Estimated by a model fitted to DFT

compound & functional & interface separation energy [J/m2] \\
\hline
film of AuZn(100) on V$_5$Si$_3$(100) & ML-r2SCAN+rVV10 & 3.6 \\
P63/mmc MoTe2(0001) on F-43m GaSb(100) & ML-r2SCAN+rVV10 & 0.29 \\
P2/c MgWO4(010) on I41/a BaAu2O4(110) & ML-r2SCAN+rVV10 & 0.73 \\
film of Cu$_3$Sn(100) on Ca(110) & ML-r2SCAN+rVV10 & 1.95 \\